- NiGa2O4 (Imma): ML-r2SCAN elastic constant C66 65.9 GPa